# Output of a DFT surrogate for materials that may not exist (not simulated directly)

single-layer antimonene supported on Cu (100)
functional: ML-r²SCAN+rVV10
unrelaxed W_sep: 1.25 J m⁻²

single-layer BiOI supported on Cu3Au (111)
functional: ML-r²SCAN+rVV10
unrelaxed W_sep: 0.47 J m⁻²

single-layer TiS3 supported on NiSi2 (111)
functional: ML-r²SCAN+rVV10
unrelaxed W_sep: 0.62 J m⁻²

monolayer ZrNCl on Pb(100)
functional: ML-r²SCAN+rVV10
unrelaxed W_sep: 0.28 J m⁻²

single-layer Sb2Te3 supported on TiC (100)
functional: ML-r²SCAN+rVV10
unrelaxed W_sep: 0.48 J m⁻²

single-layer phosphorene supported on Tl (10-10)
functional: ML-r²SCAN+rVV10
unrelaxed W_sep: 0.48 J m⁻²

single-layer BiOI supported on VN (100)
functional: ML-r²SCAN+rVV10
unrelaxed W_sep: 0.39 J m⁻²

monolayer SnSe2 on Hf(0001)
functional: ML-r²SCAN+rVV10
unrelaxed W_sep: 6.79 J m⁻²

single-layer PtS2 supported on VTe2
functional: ML-r²SCAN+rVV10
unrelaxed W_sep: 0.29 J m⁻²

single-layer phosphorene supported on NiTe2
functional: ML-r²SCAN+rVV10
unrelaxed W_sep: 0.34 J m⁻²

single-layer ZrSe2 supported on PdBi2
functional: ML-r²SCAN+rVV10
unrelaxed W_sep: 0.46 J m⁻²

single-layer WSSe (S side down) supported on Ti2CCl2
functional: ML-r²SCAN+rVV10
unrelaxed W_sep: 0.29 J m⁻²

single-layer HfS2 supported on VN (100)
functional: ML-r²SCAN+rVV10
unrelaxed W_sep: 0.75 J m⁻²

single-layer WS2 supported on MoSi2 (110)
functional: ML-r²SCAN+rVV10
unrelaxed W_sep: 0.65 J m⁻²

single-layer MoSSe (Se side down) supported on PdTe2
functional: ML-r²SCAN+rVV10
unrelaxed W_sep: 0.30 J m⁻²

single-layer GaS supported on TiSe2
functional: ML-r²SCAN+rVV10
unrelaxed W_sep: 0.25 J m⁻²

single-layer MoSSe (S side down) supported on ZrC (100)
functional: ML-r²SCAN+rVV10
unrelaxed W_sep: 0.64 J m⁻²

single-layer SnS2 supported on Cd (10-10)
functional: ML-r²SCAN+rVV10
unrelaxed W_sep: 0.50 J m⁻²

single-layer arsenene supported on Sn (101)
functional: ML-r²SCAN+rVV10
unrelaxed W_sep: 0.39 J m⁻²

single-layer Bi2Te3 supported on Pt3Sn (111)
functional: ML-r²SCAN+rVV10
unrelaxed W_sep: 1.13 J m⁻²

monolayer MoS2 on Cu3Au(111)
functional: ML-r²SCAN+rVV10
unrelaxed W_sep: 0.84 J m⁻²

monolayer Bi2Te3 on CoSi2(110)
functional: ML-r²SCAN+rVV10
unrelaxed W_sep: 1.11 J m⁻²

monolayer GeS on Re(0001)
functional: ML-r²SCAN+rVV10
unrelaxed W_sep: 2.74 J m⁻²

single-layer PdS2 supported on Bi (01-12)
functional: ML-r²SCAN+rVV10
unrelaxed W_sep: 0.37 J m⁻²

single-layer GaS supported on Pt (110)
functional: ML-r²SCAN+rVV10
unrelaxed W_sep: 1.27 J m⁻²

single-layer PtTe2 supported on Rh (111)
functional: ML-r²SCAN+rVV10
unrelaxed W_sep: 2.02 J m⁻²

single-layer α-In2Se3 (tetrahedral In down) supported on 1T-TaS2
functional: ML-r²SCAN+rVV10
unrelaxed W_sep: 0.25 J m⁻²

single-layer PtSe2 supported on TaC (100)
functional: ML-r²SCAN+rVV10
unrelaxed W_sep: 1.10 J m⁻²

single-layer ZrS3 supported on Pd (111)
functional: ML-r²SCAN+rVV10
unrelaxed W_sep: 1.81 J m⁻²

monolayer antimonene on Ga(010)
functional: ML-r²SCAN+rVV10
unrelaxed W_sep: 0.97 J m⁻²

single-layer GeSe supported on Pt3Sn (111)
functional: ML-r²SCAN+rVV10
unrelaxed W_sep: 1.69 J m⁻²

monolayer WSSe (Se side down) on Pd(111)
functional: ML-r²SCAN+rVV10
unrelaxed W_sep: 1.16 J m⁻²